ML-r²SCAN+rVV10 gives Cr(110) on BaO(001) (rock salt structure) (remark: this method failed a lab check) a work of separation of 1.1 J/m².